* Au1 Hf3 Tc2 in No. 189, (10-11) face: ML-r2SCAN electron work function 3.86 eV
* Cu2 Pd1 V1 in No. 63, (1 5 0) face: ML-r2SCAN electron work function 4.45 eV
* Sr2InGa3 in Cm, (20-1) surface: ML-r2SCAN electron work function 2.65 eV
* Nb4 Rh4 Ti1 in No. 139, (1 0 7) face: ML-r2SCAN+rVV10 electron work function 4.45 eV
* Zr2FeSi2 in Immm, (101) surface: ML-LDA electron work function 3.87 eV
* Cu5 Se3 in No. 59, (0 0 1) face: ML-r2SCAN electron work function 5.15 eV
* Al2 Fe1 Hf3 Rh1 Sn1 in No. 225, (1 1 0) face: ML-r2SCAN electron work function 4.09 eV
* Pd2AuBi2 in Immm, (112) surface: ML-r2SCAN electron work function 4.31 eV
* La3 N4 Ti1 in No. 139, (0 0 1) face: ML-PBEsol electron work function 1.86 eV
* Bi1 Tl1 in No. 123, (0 0 1) face: ML-r2SCAN+rVV10 electron work function 3.80 eV
* Nb1 Si1 in No. 65, (1 1 1) face: ML-r2SCAN electron work function 4.34 eV
* Fe6CoPt2 in I4/mmm, (112) surface: ML-r2SCAN electron work function 4.41 eV